{"formula": "HfAg2F6", "sg": "P4_2/mnm", "case": "T/K = 300", "xc": "ML-r2SCAN", "isotopically pure lattice thermal conductivity [W/m-K]": 0.80}
{"formula": "As-Se-Te glass (28 at.% Se and 10 at.% Te, balance As)", "xc": "ML-r²SCAN+D3", "remark": "a learned potential made the glass", "predicted energy gap excluding band tails [eV]": 1.37}
{"formula": "Ta2CrAl3", "sg": "R-3m", "xc": "ML-r2SCAN", "E_f [eV/atom]": -0.30}
{"formula": "TaIn2Pb3N9", "sg": "P-3m1", "xc": "ML-r2SCAN", "predicted bandgap energy [eV]": 0.00}
{"formula": "Cu2La2O2SeS", "sg": "P4mm", "case": "F atom occupying a Se lattice site, in the growth limit that most favours this defect", "xc": "ML-r²SCAN with HSE06 band edges", "remark": "further charges may be stable", "defect formation energy at mid-gap [eV]": 2.14}
{"formula": "CaSr5As8", "sg": "R-3m", "xc": "ML-r2SCAN", "me* [mₑ]": 0.53}
{"formula": "YHfZr2O", "sg": "Amm2", "case": "(100) surface", "xc": "ML-r2SCAN", "specific surface energy [J m⁻²]": 1.51}
{"formula": "C-Y-N glass (35 at.% Y and 9 at.% N, balance C, ρ = 1.936 g/cm³)", "xc": "ML-r²SCAN+rVV10", "remark": "a learned potential made the glass", "elastic modulus (E) [GPa]": 99}
{"formula": "MnMg4S5", "sg": "C2/m", "xc": "ML-r2SCAN", "αV/3 at 300 K [10⁻⁶/K]": 15.0}
{"formula": "Bi2PdSc6", "sg": "P-62m", "xc": "ML-r2SCAN", "predicted bandgap energy [eV]": 0.00}
{"formula": "CdSeI", "sg": "Pnma", "xc": "ML-r²SCAN+D4", "bulk modulus B [GPa]": 19.6}
{"formula": "Ba6Se3SCl2", "sg": "C2/m", "xc": "ML-r²SCAN+rVV10", "modulus of elasticity in shear [GPa]": 22.0}